compound	theory	remark	result
interface of ZnTe0.3125S0.6875 with Ge0.78125Si0.21875 (substrate: ZnSe(001))	ML-HSE06+SOC	this method failed a lab check	band offset VBM(ZnS0.6875Te0.3125) − VBM(Si0.21875Ge0.78125) -1.00 eV
Zn0.625Mg0.375Se0.75Te0.25/Cd0.375Mg0.625Se on GaSb(110)	ML-HSE06+SOC	this method failed a lab check	band offset VBM(Zn0.625Mg0.375Se0.75Te0.25) − VBM(Cd0.375Mg0.625Se) 0.63 eV
interface of Ga0.9375Al0.0625As with In0.3125Ga0.6875As0.6875P0.3125 (substrate: Si0.6875Ge0.3125(001))	ML-HSE06+SOC	this method failed a lab check	band offset VBM(Al0.0625Ga0.9375As) − VBM(In0.3125Ga0.6875As0.6875P0.3125) 0.00 eV
interface of AlP0.3125As0.6875 with ZnS0.125Se0.8125Te0.0625 (substrate: ZnSe(001))	ML-HSE06+SOC	this method failed a lab check	band offset VBM(AlAs0.6875P0.3125) − VBM(ZnS0.125Se0.8125Te0.0625) 0.25 eV